Estimates, from a fitted model

Columns: ML-estimated band-gap energy [eV]; ML-estimated thermal conductivity λ [W/(m K)]; ML-estimated formation enthalpy [eV per atom]
K1.95Na0.05B2Se7 2.41 1.10 -0.58
MgLi2GeS2Se2 2.89 2.67 -1.14
ScCs2Li2I7 3.25 0.431 -1.57
Cs4C1.6Ru0.4Cl10O 1.88 0.450 -1.54
InEuAgS3 2.03 0.88 -1.19
PSI 2.31 2.05 -0.18
Rb0.059In0.575Cu0.531Ge0.42Se2 1.48 1.33 -0.50
CoTi0.94Zr0.06O3 (#148) 2.17 3.48 -2.52
MgNaN 2.19 6.6 -0.54
PbCsBr2Cl 2.48 0.321 -1.50
GaVSe3Cu 0.88 2.11 -0.66
Pb2TeO3 2.22 1.58 -1.09
CoC2S1.4O0.6N2 3.27 3.53 -0.03
KEuB3O6 3.05 3.03 -2.84
Bi1.99Cs0.03Se2.97 0.30 1.15 -0.30
Al0.9PGa0.1 2.48 24.5 -0.77